Estimates from a network trained on simulations for materials that may not exist

| Formula | Space group | Case | Functional | Result |
|---|---|---|---|---|
| NaPH | P1 | - | ML-r2SCAN+rVV10 | average volume per atom 18 Å³/atom |
| MnCo3 | P-6m2 | - | ML-DFT (r2SCAN) | resistivity–mean free path product (ρλ) 8 ×10⁻¹⁶ Ω m² |
| Be7SiN6 | C222 | - | ML-r2SCAN shifted to the HSE06 gap | ν_d 48 |
| monoclinic Ga₇GeAs₃S₄ | Pm | - | ML-r2SCAN shifted to the HSE06 gap + SOC | η_max of an ideal 0.5 μm thick solar cell (direct transitions only) 23 % |
| cubic K₂AcPuO₆ | Fm3̄m | neutral Ac-site vacancy, μ_Ac at the Ac-rich limit | ML-DFT (r2SCAN) | formation energy before relaxation 15 eV |
| cubic NpB₁₂ | Fm3̄m | - | ML-DFT (r2SCAN) | ε″ (interband, 2 eV) 13 |
| triclinic C₁₁H₁₄BrBiO₂ | P1̄ | - | ML-r2SCAN+rVV10 shifted to the HSE06 gap | η_max of an ideal 0.5 μm thick solar cell (direct transitions only) 0 % |
| monoclinic Ca₂(O₂)B₂ | C2/m | - | ML-DFT (r2SCAN) | electron Fröhlich coupling constant 1.6 |
| Sr2Cu3 | P4/nmm | - | ML-DFT (r2SCAN) | energy of the lowest-lying plasmon 7 eV |
| CoFe3S4 | R3 | at 300 K | ML-DFT (r2SCAN) | median phonon mean free path for heat conduction 76 nm |
| TaVO4F2 | P1 | - | ML-r2SCAN+U | average volume per atom 14 Å³/atom |
| tetragonal Zn₂AcYAg | P4/mmm | - | ML-DFT (r2SCAN) | ε″ (interband, 1.5 eV) 20 |